Estimates for ideal, clean interfaces

estimated r2SCAN+rVV10 gives the Rh(111) [Fm-3m]/CuAl2(110) [I4/mcm] interface a work of separation of 4.8 J/m². estimated r2SCAN+rVV10 gives I4/mmm VNi3(001) on P-3m1 Rb2PtC2(10-10) (remark: this method failed a lab check: work of separation) a work of separation of 0.6 J/m². estimated r2SCAN+rVV10 gives the NbRh3(100) [Pm-3m]/HfMo2(111) [Fd-3m] interface a work of separation of 5.6 J/m². estimated r2SCAN+rVV10 predicts that the Al(100) [Fm-3m]/Ni3Sn4(20-1) [C2/m] interface has a work of separation of 2.2 J/m². estimated r2SCAN+rVV10 predicts that P-3m1 HfTe2(0001) on P63/mmc Ti2GaN(0001) has a work of separation of 1.7 J/m². estimated r2SCAN+rVV10 gives the KTbS2(10-14) [R-3m]/MoSe2(0001) [P63/mmc] interface a work of separation of 0.3 J/m². estimated r2SCAN+rVV10 predicts that Li(110) on a Mo2C(110) (ζ-Fe2N type) substrate (remark: this method has passed no lab check, and failed one on pairs that react) has a work of separation of 2.5 J/m². estimated r2SCAN+rVV10 predicts that the TiO(001) [C2/m]/CaZn2P2(10-11) [P-3m1] interface (remark: this method failed a lab check: work of separation) has a work of separation of 1.4 J/m². estimated r2SCAN+rVV10 predicts that the Ti2AlC(0001) [P63/mmc]/CoGe(001) [C2/m] interface has a work of separation of 4.5 J/m². estimated r2SCAN+rVV10 predicts that the InNbO4(110) [P2/c]/CsS(101) [Immm] interface has a work of separation of 0.8 J/m². estimated r2SCAN+rVV10 predicts that the Ag3PS4(100) [Pmn21]/Ge2As2Te5(0001) [P-3m1] interface has a work of separation of 0.4 J/m². estimated r2SCAN+rVV10 gives the AuZn(111) [Pm-3m]/TiIr3(110) [Pm-3m] interface a work of separation of 4.1 J/m². estimated r2SCAN+rVV10 gives Pt(001) on a B-terminated HfB2(0001) (aluminium diboride type) substrate (remark: this method has passed no lab check, and failed one on pairs that react) a work of separation of 5 J/m². estimated r2SCAN+rVV10 gives Pnma PdGe(011) on P-62m Pd2Si(11-21) a work of separation of 2.3 J/m². estimated r2SCAN+rVV10 predicts that Fm-3m Ag(111) on Pnma Ca2Ge(011) (remark: this method failed a lab check: work of separation) has a work of separation of 1.3 J/m². estimated r2SCAN+rVV10 predicts that the Cu3Ge(001) [Pmmn]/La2O3(0001) [P-3m1] interface (remark: this method failed a lab check: work of separation) has a work of separation of 0.9 J/m².